Machine-learning estimates, not calculations

{"formula": "Mo(110) in contact with CaMoO4(112) (scheelite type)", "xc": "ML-predicted r²SCAN+rVV10", "remark": "this method failed a lab check: a work of adhesion's change between two substrates", "ideal work of separation (W_sep) [J/m2]": 1.38}
{"formula": "Fm-3m Ni(100) on P-6m2 WC(11-20)", "xc": "ML-predicted r²SCAN+rVV10", "separation work [J/m2]": 4.78}
{"formula": "ThRh3(100)/ZnSe(110) junction", "xc": "ML-predicted r²SCAN+rVV10", "remark": "this method failed a lab check: work of separation", "separation work [J/m2]": 2.43}
{"formula": "Hf5Ge3(0001)/HfTe5(010) junction", "xc": "ML-predicted r²SCAN+rVV10", "separation work [J/m2]": 1.74}
{"formula": "RuO2(110)/HgCdTe2(001) [zincblende (100)] junction", "xc": "ML-predicted r²SCAN+rVV10", "remark": "this method failed a lab check: work of separation", "separation work [J/m2]": 0.59}
{"formula": "Na(110)/MgWO4(010) junction", "xc": "ML-predicted r²SCAN+rVV10", "remark": "this method failed a lab check: work of separation", "separation work [J/m2]": 0.55}
{"formula": "orthorhombic BaTiO3(100)/SrTiO3(110) junction", "xc": "ML-predicted r²SCAN+rVV10", "separation work [J/m2]": 1.45}
{"formula": "Fm-3m LiF(100) on Fd-3m CoAl2O4(100)", "xc": "ML-predicted r²SCAN+rVV10", "separation work [J/m2]": 0.8}
{"formula": "Y(0001) in contact with WB(110) (α-MoB type)", "xc": "ML-predicted r²SCAN+rVV10", "remark": "this method has passed no lab check, and failed one on pairs that react", "ideal work of separation (W_sep) [J/m2]": 3.57}
{"formula": "P63/mmc Zn(0001) on P63/mmc RhTe(10-10)", "xc": "ML-predicted r²SCAN+rVV10", "separation work [J/m2]": 0.79}
{"formula": "Pd(110)/AlAs(110) junction", "xc": "ML-predicted r²SCAN+rVV10", "remark": "this method failed a lab check: work of separation", "separation work [J/m2]": 3.15}
{"formula": "MgTi2O5(001)/MgV2O6(001) junction", "xc": "ML-predicted r²SCAN+rVV10", "separation work [J/m2]": 0.91}
{"formula": "YAlO3(001)/rhombohedral LaAlO3(10-14) junction", "xc": "ML-predicted r²SCAN+rVV10", "separation work [J/m2]": 3.79}
{"formula": "B6O(10-11)/Na3Sb(0001) junction", "xc": "ML-predicted r²SCAN+rVV10", "separation work [J/m2]": 1.75}
{"formula": "HfSi(001)/MoP(10-10) junction", "xc": "ML-predicted r²SCAN+rVV10", "separation work [J/m2]": 2.61}
{"formula": "AgBr(110)/SnSe(010) (Cmcm) junction", "xc": "ML-predicted r²SCAN+rVV10", "separation work [J/m2]": 0.54}
{"formula": "TaN(10-11) (P-62m)/TlAlF4(001) junction", "xc": "ML-predicted r²SCAN+rVV10", "remark": "this method failed a lab check: work of separation", "separation work [J/m2]": 0.5}
{"formula": "NbB2(10-11)/Mg2Si(111) junction", "xc": "ML-predicted r²SCAN+rVV10", "remark": "this method failed a lab check: work of separation", "separation work [J/m2]": 1.31}
{"formula": "PtTe2(0001)/SrAl4O7(100) junction", "xc": "ML-predicted r²SCAN+rVV10", "remark": "this method failed a lab check: work of separation", "separation work [J/m2]": 0.37}
{"formula": "Ni(001) in contact with YPO4(100) (zircon type)", "xc": "ML-predicted r²SCAN+rVV10", "remark": "this method failed a lab check: a work of adhesion's change between two substrates", "ideal work of separation (W_sep) [J/m2]": 1}
{"formula": "Pnma YF3(010) on Pa-3 ZnSe2(100)", "xc": "ML-predicted r²SCAN+rVV10", "separation work [J/m2]": 0.25}
{"formula": "Fm-3m ZrC(100) on Fdd2 Au2O3(100)", "xc": "ML-predicted r²SCAN+rVV10", "remark": "this method failed a lab check: work of separation", "separation work [J/m2]": 3.06}
{"formula": "Sr2Nb5O9(001)/ZrC(100) junction", "xc": "ML-predicted r²SCAN+rVV10", "separation work [J/m2]": 1.28}
{"formula": "Sn(100)/CdZnTe2(112) [zincblende (110)] junction", "xc": "ML-predicted r²SCAN+rVV10", "remark": "this method failed a lab check: work of separation", "separation work [J/m2]": 0.48}
{"formula": "CoB(001)/V(100) junction", "xc": "ML-predicted r²SCAN+rVV10", "separation work [J/m2]": 5}
{"formula": "tetragonal ZrO2(100)/CsICl2(10-11) junction", "xc": "ML-predicted r²SCAN+rVV10", "separation work [J/m2]": 0.77}
{"formula": "Fm-3m DyH2(111) on Fd-3m Ti2C(111)", "xc": "ML-predicted r²SCAN+rVV10", "separation work [J/m2]": 2.94}
{"formula": "V8N(100)/NbO(110) junction", "xc": "ML-predicted r²SCAN+rVV10", "separation work [J/m2]": 3.25}
{"formula": "Y3TaO7(010)/K2Se3(010) junction", "xc": "ML-predicted r²SCAN+rVV10", "separation work [J/m2]": 0.97}
{"formula": "monoclinic Al2O3(100)/FeSe2(101) junction", "xc": "ML-predicted r²SCAN+rVV10", "separation work [J/m2]": 0.39}
{"formula": "TaB2(10-12)/LaCuOS(001) junction", "xc": "ML-predicted r²SCAN+rVV10", "remark": "this method failed a lab check: work of separation", "separation work [J/m2]": 2.78}
{"formula": "Ti2O3(0001)/CdCl2(0001) junction", "xc": "ML-predicted r²SCAN+rVV10", "remark": "this method failed a lab check: work of separation", "separation work [J/m2]": 0.73}